Surrogate-model predictions for possibly hypothetical materials:

Q: What does ML-r²SCAN+rVV10 with HSE06 band edges give for Ag(111) [Fm-3m] on top of InGaZnO4(11-20) [R3m] (remark: this method failed a lab check)?
A: The E_c − E_F at the interface is 0.48 eV.

Task: estimate the ML-r²SCAN+U result for Fr4Cs2W3Br18 [P63/m].
Answer: E_form -1.33 eV/atom

Task: estimate the ML-r²SCAN with HSE06 band edges result for N vacancy in Ca2NbN3 [Cmc21] (in the growth that favours it most) (remark: further charges may be stable).
Answer: formation energy (E_F = E_g/2) 0.58 eV

Q: What does ML-r²SCAN+rVV10 give for the AuIn2(111)–1L-antimonene interface?
A: The unrelaxed work of separation W_sep is 0.55 J/m2.

Task: estimate the ML-r²SCAN result for La3NiPt [C2/m, #12].
Answer: estimated energy gap 0.00 eV

Task: estimate the ML-r²SCAN result for Th2V2SnGa [P4mm, #99].
Answer: bulk modulus K 83 GPa

Q: What does ML-r²SCAN with HSE06 band edges give for OsO2 deposited on c-BN(110) (remark: this method failed a lab check)?
A: The E_c − E_F at the interface is 4.36 eV.

Q: What does ML-r²SCAN+rVV10 give for Mg2Al4Se3S5 [Cm, #8]?
A: The bulk modulus K is 43.9 GPa.

Q: What does ML-HSE06 give for Te3S2 [C2221, #20]?
A: The estimated energy gap is 1.17 eV.

Q: What does ML-r²SCAN+rVV10 give for the (101) surface of Cd8Zn23CrTe32 [P-42m]?
A: The ionisation energy is 4.80 eV.

Task: estimate the ML-r²SCAN+rVV10 result for the neutral Se vacancy in CsAg2VSe4 [Ama2, #40] (under selenium-rich conditions).
Answer: defect formation enthalpy ΔH_f 2.13 eV

Task: estimate the ML-r²SCAN result for weberite-type Cd2Sb2O7.
Answer: effective mass of holes 2.94 mₑ